Machine-learning estimates, not calculations

At the ML-HSE06 level, the nearest-neighbour pair of one C atom in place of a host In atom and the O-on-As substitution in CuAu-I ordered InGaAs2 (an ordered alloy) (remark: shallow levels aren't counted) shows a position of the +2/+1 level above the VBM of 0.28 eV.
At the ML-r2SCAN level, interstitial K, q = +1 in rutile SnO2 shows a migration barrier of 0.35 eV.
At the ML-predicted HSE06 level, the nearest-neighbour configuration of an extra H atom between lattice sites and an extra Na atom between lattice sites in cubic Sc2O3 (Ia-3) shows a complex binding energy for total charge +2 of -0.11 eV.
According to ML-HSE06, Sr on Al's site next to a vacancy of Al in zinc-blende AlAs (F-43m) has a binding energy evaluated at mid-gap of 0.63 eV.
According to surrogate HSE06, Li on W's site next to Sc on W's site in 2H-WS2 (remark: shallow levels aren't counted) has a transition level above valence band (-2/-3) of 1.12 eV.
According to ML-estimated HSE06, the nearest-neighbour pair of the H_i defect and Na occupying one Si site in low quartz (SiO2) (remark: shallow levels aren't counted) has a transition level below conduction band (0/-1) of 5.38 eV.
According to estimated HSE06, Fe in place of one Hf atom next to a La_Hf substitution in monoclinic HfO2 (P21/c) has an association energy for Fe_Hf(+1) + La_Hf(0) → Fe_Hf–La_Hf(+1) of 0.71 eV.
At the ML-HSE06 level, the Ti_In-Na_i pair in zinc-blende InP (F-43m) shows an equilibrium binding energy at mid-gap of -0.3 eV.
At the ML-HSE06 level, a nearest-neighbor pair of an extra, interstitial copper atom and sodium substituting for gallium in wurtzite GaN (remark: shallow levels aren't counted) shows a ε(+1/0) − E_V of 0.62 eV.
At the surrogate HSE06 level, the Hf_C-Mg_C pair in diamond (C) shows a binding energy at E_F = mid-gap of 4.49 eV.
At the surrogate HSE06 level, a complex of O at an As site and Se on the As site in zinc-blende GaAs (remark: shallow levels aren't counted) shows a ε(+2/0) − E_V of 0.54 eV.
According to ML-HSE06, the Be_Zr-C_O pair in baddeleyite (ZrO2) has a binding energy (positive if they attract) (between neutral defects) of 6.09 eV.
At the ML-r2SCAN level, Mg(Si) diffusing via V(Si) in NiSi (Pnma) (orthorhombic) shows a migration energy of 1.96 eV.
According to ML-predicted HSE06, the 1NN complex of Sc occupying one Si site with Ag at a site normally held by Si in diamond cubic Si has a binding energy for Ag_Si(0) + Sc_Si(-1) → Ag_Si–Sc_Si(-1) of 1.14 eV.
According to ML-predicted HSE06, the 1NN complex of one Sr atom in place of a host Si atom with the Be_i defect in sinoite (Si2N2O) has a binding energy (attraction positive) for Sr_Si(0) + Be_i(+2) → Sr_Si–Be_i(+2) of 1.67 eV.
At the surrogate r2SCAN level, interstitially diffusing I in the -1 charge state in Y2O3 (bixbyite) shows a migration energy of 1.45 eV.
According to estimated HSE06, one Al atom in place of a host Zn atom immediately neighbouring a single P atom replacing Zn in B4 ZnO (remark: shallow levels aren't counted) has a transition level above valence band (+4/+2) of 1.34 eV.
According to ML-predicted r2SCAN, Ga_i in charge state -1 in Al2O3 (C2/m) (θ-phase) has a migration barrier of 0.45 eV.
At the estimated HSE06 level, the 1NN complex of Te occupying one Ge site with substitutional P on the Ge site in germanium shows a binding energy (positive if they attract) (between neutral defects) of 0.33 eV.
According to ML-estimated HSE06, the Na_Hf-V_O complex in HfZrO4 (Pc) (an ordered alloy) has a binding energy (positive if they attract) (Fermi level at mid-gap) of 2.08 eV.
According to ML-HSE06, H migration by the vacancy mechanism in SiC (P63mc) (4H, on Si's site, paired with a vacancy of Si, charge -1) has a kinetic barrier to long-range diffusion of 5.34 eV.
At the ML-HSE06 level, the La_Al substitutional defect and Fe at a site normally held by Al side by side in wurtzite AlN (P63mc) shows a charge-conserving binding energy for Fe_Al(0) + La_Al(0) → Fe_Al–La_Al(0) of 0.2 eV.
According to ML-predicted HSE06, the Mo_Hf-Ni_i complex in HfSiO4 (I41/amd) has a stabilization energy of the pair in Mo_Hf(-2) + Ni_i(-2) → Mo_Hf–Ni_i(-4) of 0.72 eV.
According to ML-estimated HSE06, the Sc-on-B substitution directly beside one Ga atom in place of a host As atom in cubic BAs has a Fermi-level-dependent binding energy at mid-gap of 0.13 eV.